ML-r2SCAN+rVV10 with HSE06 band edges gives monolayer BiOBr on VTe2 (remark: this method failed a lab check) an n-type Schottky barrier of 0.0 eV.

an ML model of a dielectric-dependent hybrid with spin–orbit coupling gives KTaO3/K0.5Na0.5Ta0.75Nb0.25O3 on Ca0.5Pb0.5TiO3(001) (remark: this method failed a lab check) a CBO (K₀.₅Na₀.₅Ta₀.₇₅Nb₀.₂₅O₃ − KTaO₃) of -0.1 eV.

ML-r2SCAN gives a-Cu₆₉W₂₀B₁₁ (remark: a learned potential made the glass; the modulus is about 15% above a fully relaxed glass's) a Young's modulus of 118 GPa.

ML-r2SCAN+rVV10 predicts that non-crystalline Al₀.₈₄Si₀.₁₆O₁.₃₁₂N₀.₁₇₉ (remark: a learned potential made the glass) has a Young's modulus of 158 GPa.